Estimated by a model fitted to DFT

surrogate r2SCAN+rVV10 run on I41/amd Sn(110) on I4/mmm Ba2SnO4(001) (remark: this method failed a lab check: work of separation) finished: W_sep = 0.7 J/m2
surrogate r2SCAN+rVV10 run on YB2(10-11) on a Sb2S3(100) substrate (remark: this method failed a lab check: work of separation) finished: W_sep = 2.1 J/m2
surrogate r2SCAN+rVV10 run on P4/nmm Bi2OS2(001) on P63mc GaN(11-20) finished: W_sep = 0.6 J/m2
surrogate r2SCAN+rVV10 run on Ru2Si(001) on a Nb5Si3(100) substrate finished: W_sep = 4.2 J/m2
surrogate r2SCAN+rVV10 run on P63/mmc La(0001) on Pa-3 PdSb2(100) finished: W_sep = 2.4 J/m2
surrogate r2SCAN+rVV10 run on PtSn2(111) on a TiTe2(0001) substrate finished: W_sep = 0.5 J/m2
surrogate r2SCAN+rVV10 run on I4/mcm CuAl2(211) on Pm-3m RuAl(100) finished: W_sep = 5.6 J/m2
surrogate r2SCAN+rVV10 run on P6/mmm AlB2(0001) on I4/mcm Hf2Ge(211) finished: W_sep = 3.9 J/m2
surrogate r2SCAN+rVV10 run on TaAs(103) on a Pt(100) substrate finished: W_sep = 3.6 J/m2
surrogate r2SCAN+rVV10 run on Pm-3m Pd3Sn(100) on Pm-3m LuPd(110) finished: W_sep = 3.7 J/m2
surrogate r2SCAN+rVV10 run on Ru(10-11) on a Zr(10-10) substrate finished: W_sep = 5.2 J/m2
surrogate r2SCAN+rVV10 run on Zr(0001) deposited on B-ended aluminium diboride-type NbB2(0001) (remark: this method has passed no lab check, and failed one on pairs that react) finished: W_sep = 7.1 J/m2
surrogate r2SCAN+rVV10 run on ScNi2(111) on a Ta(111) substrate finished: W_sep = 5.5 J/m2
surrogate r2SCAN+rVV10 run on V6C5(0001) on a Sr(0001) substrate finished: W_sep = 2.6 J/m2
surrogate r2SCAN+rVV10 run on Cmcm TiSi2(021) on R-3m LaCuO2(01-12) (remark: this method failed a lab check: work of separation) finished: W_sep = 1.4 J/m2
surrogate r2SCAN+rVV10 run on tetragonal YSi2(001) on a cubic GaN(100) substrate (remark: this method failed a lab check: work of separation) finished: W_sep = 3.5 J/m2
surrogate r2SCAN+rVV10 run on I4/mmm In(101) on Fm-3m PtSn2(111) finished: W_sep = 1 J/m2
surrogate r2SCAN+rVV10 run on P-6m2 TaN(10-10) on Fm-3m VN(100) finished: W_sep = 3.2 J/m2
surrogate r2SCAN+rVV10 run on P4/mbm V3B2(201) on P4mm PbTiO3(100) (remark: this method failed a lab check: work of separation) finished: W_sep = 2.4 J/m2
surrogate r2SCAN+rVV10 run on VTc(110) on an Ac(111) substrate finished: W_sep = 3 J/m2
surrogate r2SCAN+rVV10 run on P3121 BaZnO2(01-12) on Pbcn Rh2S3(100) finished: W_sep = 1.2 J/m2
surrogate r2SCAN+rVV10 run on CsHgF3(100) on a MgAl2Se4(0001) substrate finished: W_sep = 0.4 J/m2
surrogate r2SCAN+rVV10 run on ZnTiO3(0001) on a rhombohedral MoS2(0001) substrate finished: W_sep = 0.6 J/m2
surrogate r2SCAN+rVV10 run on I-4 ZnAl2Se4(100) on Pa-3 FeS2(100) finished: W_sep = 0.5 J/m2
surrogate r2SCAN+rVV10 run on Ca(100) on an AgCl(100) substrate (remark: this method failed a lab check: work of separation) finished: W_sep = 1.8 J/m2
surrogate r2SCAN+rVV10 run on ScRh3(100) on a RbNdS2(10-14) substrate (remark: this method failed a lab check: work of separation) finished: W_sep = 1.6 J/m2
surrogate r2SCAN+rVV10 run on HfTe5(010) on a TaSi2(10-11) substrate finished: W_sep = 1 J/m2
surrogate r2SCAN+rVV10 run on La(001) deposited on K-ended cubic perovskite-type KMgF3(001) (remark: this method failed a lab check: a work of adhesion's change between two substrates) finished: W_sep = 0.4 J/m2
surrogate r2SCAN+rVV10 run on Ni2In3(01-11) on a ScGe(010) substrate finished: W_sep = 1.7 J/m2
surrogate r2SCAN+rVV10 run on HoRh(100) on a KMgF3(110) substrate (remark: this method failed a lab check: work of separation) finished: W_sep = 0.9 J/m2
surrogate r2SCAN+rVV10 run on BaSnO3(110) on a CsF(100) substrate finished: W_sep = 0.5 J/m2
surrogate r2SCAN+rVV10 run on Pm-3m HoTl(100) on P21/c LaTaO4(001) (remark: this method failed a lab check: work of separation) finished: W_sep = 1.8 J/m2